interface between CrFe and amorphous hafnium oxide / ML-r2SCAN (remark: a learned potential made the glass; this method failed a lab check) / EWF 4.03 eV
interface between crystalline AgNi and amorphous alumina / ML-r2SCAN (remark: a learned potential made the glass; this method failed a lab check) / EWF 4.52 eV
Ru on amorphous HfSiO4 / ML-r2SCAN (remark: a learned potential made the glass; this method failed a lab check) / EWF 4.62 eV
interface between W₃Ni and amorphous hafnium oxide / ML-r2SCAN (remark: a learned potential made the glass; this method failed a lab check) / EWF 3.97 eV